Sr2RuMoO6(001) surface (P2_1/c, No. 14), from the bulk band edges
functional: ML-r2SCAN+U
ionization potential: 3.21 eV

Bi3O4Cl(110) surface (P2/c, No. 13), from the bulk band edges
functional: ML-r2SCAN
ionization potential: 6.03 eV

Cu2AlBSe4(001) surface (I-4, No. 82), from the bulk band edges
functional: ML-HSE06
ionization potential: 5.92 eV

Ra5Si8O21(100) surface (C2/c, No. 15), from the bulk band edges
functional: ML-r2SCAN
ionization potential: 6.15 eV

K2LiGaF6(11-20) surface (R-3m, No. 166), from the bulk band edges
functional: ML-HSE06
ionization potential: 10.29 eV

CoScO3(10-12) surface (P6_3/mmc, No. 194), from the bulk band edges
functional: ML-r2SCAN
ionization potential: 6.25 eV

Cs7Au5O2 (Immm), (110) surface, from the bulk band edges
functional: ML-r2SCAN
ionization potential: 2.65 eV

Sr3EuN2I2(10-13) surface (P3m1, No. 156), from the bulk band edges
functional: ML-r2SCAN
ionization potential: 2.75 eV